Surrogate-model predictions

ferroelectric orthorhombic hafnia, Zr_Hf–Li_Hf pair; ML-HSE06 hybrid DFT (remark: shallow levels aren't counted); (0/+) donor level above the valence band: 0.67 eV